Neural-network predictions for real and hypothetical materials

We ran ML-r2SCAN+rVV10 on Cs9InTe6 in I4/m and found that its ΔHf is -1.18 eV per atom.
When TiCeO5 in Cc is calculated with ML-r²SCAN, the modulus of rigidity (G) is 39.1 GPa.
We ran ML-r²SCAN on the (010) face of CaTa2O6 in Pbcn and found that its ionization potential (IP) is 7.74 eV.
We ran ML-r²SCAN on Sr7Dy8YHfPd7 in C2/c (remark: 4f levels left out) and found that its estimated band gap is 0.00 eV.
When CeTaN3 in P-62c is calculated with ML-r²SCAN, the estimated band gap is 0.90 eV.
We ran ML-r2SCAN+rVV10 on amorphous Zr-Hf-La-O (cation ratio Zr:Hf:La = 45:42:13) (remark: a learned potential made the glass) and found that its density is 7.23 g/cc.
We ran ML-r²SCAN on the (110) face of Co6IrPt5 in Cmmm and found that its WF is 4.79 eV.
When the crystalline Hf3WN4/a-Al2O3 interface is calculated with ML-r²SCAN (remark: a learned potential made the glass; this method failed a lab check), the WF_eff is 4.87 eV.
We ran ML-r2SCAN with HSE06 band edges on a F-for-O substitution in LiNO3 in R-3 (remark: further charges may be stable) and found that its (1+/0) charge transition level above the VBM is 1.88 eV.
When In(101) on top of LaInO3(001) is calculated with ML-r2SCAN+rVV10 (remark: this method failed a lab check), the ideal work of separation is 0.97 J/m².
When Te on S's site in GeS2 in P42/nmc (in the growth that favours it most) is calculated with ML-r2SCAN+rVV10 with HSE06 band edges (remark: further charges may be stable), the defect formation enthalpy with the Fermi energy at midgap is 0.52 eV.
When the neutral Se vacancy in Bi4MnSe7 in Cm (Se-rich limit) is calculated with ML-HSE06+D3, the formation energy is 1.84 eV.
When BiSbO3 in P2_1/c is calculated with ML-r²SCAN, the high-frequency dielectric constant is 5.22.
When 2L-CdC4N2H4Cl2 is calculated with ML-r2SCAN+rVV10 (remark: this method failed a lab check), the W_sep is 0.323 J/m².
We ran ML-r2SCAN with HSE06 band edges on the O self-interstitial in Sr3(AsO4)2 in R-3m (remark: further charges may be stable) and found that its (1+/0) charge transition level above the VBM is 1.51 eV.
When Nb3Te3S in I4_132 is calculated with ML-r²SCAN, the bulk modulus is 73 GPa.
When Zr5Ti6Pb9O40 in P-1 is calculated with ML-r²SCAN, the total (electronic + ionic) dielectric constant is 45.9.
When orthorhombic CaTiO3(010) on an antifluorite Na2O(110) substrate is calculated with ML-r2SCAN+rVV10 with HSE06 band edges, the valence band offset ΔEv (positive if lower in Na2O) is -0.28 eV.
We ran ML-HSE on C6H16N2S4W in P-1 and found that its high-frequency dielectric constant is 3.35.
We ran ML-r²SCAN on Rh in Pt at 900 K and found that its grain boundary segregation free energy is 0.06 eV.
We ran ML-r²SCAN on the (015) face of Cu4Au3Zn in Immm and found that its WF is 4.77 eV.
When the β-(InxGa1−x)2O3 (x = 0.125)–β-(AlxGa1−x)2O3 (x = 0.625) heterointerface, strained to β-Al1.25In0.5Ga0.25O3 (001) is calculated with an ML model of a dielectric-dependent hybrid + spin-orbit coupling (remark: this method failed a lab check), the conduction band offset ΔEc (positive if lower in β-In0.25Ga1.75O3) is 1.22 eV.
We ran ML-r²SCAN on Sn2MnTe2 in R-3m and found that its estimated band gap is 0.00 eV.
We ran ML-r²SCAN on TaTi7CuAs6 in P21 and found that its plasma frequency is 2.11 eV.